Note: every value here is a machine-learned estimate of the named method's result; none was calculated or measured. Some random noise has been added.

The dopant segregation energy (positive if the dopant prefers the semiconductor interior to every interface site) for an extra C atom between lattice sites placed at the Ca5Ge3-on-Si(110) interface (remark: an idealized interface), according to ML-estimated r²SCAN, is about -2.0 eV.
With exchange and correlation described by ML-estimated r2SCAN+rVV10, the relaxed interfacial work of separation for Al(111) on VB(101) with a sheet density of 3.0e14 B atoms per cm² trapped beneath the film (remark: this method has passed no lab check, and failed one on pairs that react) is about 3.6 J/m^2.
Here the segregation energy (minimum dopant energy over interface sites minus its energy within the semiconductor) for one Cu atom in an interstitial position at the VPd3/SiGe(001) interface (remark: an idealized interface) is given by ML-estimated r²SCAN as about -2.0 eV.
Within the ML-estimated r2SCAN+rVV10 approximation, the relaxed separation work (lower of the values for leaving the impurity on the film or on the substrate) for the Sn(100)/ZrN(001) interface after the addition of 11.5 atoms of O per square nanometre (remark: this method has passed no lab check, and failed one on pairs that react) takes the value 0.53 J/m^2.
If you need the interfacial work of separation (both surfaces relaxed, impurity retained by the one that binds it more strongly) for the interface between Au(001) and Y2SiO5(-111) containing 6.6e14 B atoms per square centimetre (remark: not checked against measurements), ML-estimated r²SCAN gives 0.68 J/m^2.
ML-estimated r2SCAN+rVV10 predicts the relaxed film-substrate work of separation for W(110) deposited over S at 12.4 atoms per nm² on CaO(110) (remark: this method failed a lab check: a work of adhesion's change between two substrates) to be 0.9 J/m^2.
The value we adopt for the ML-estimated HSE06 pairing energy (neutral defects, positive means attraction) of Na on Ge's site next to interstitial F in zinc-blende SiGe (F-43m, an ordered alloy) is 2.11 eV.
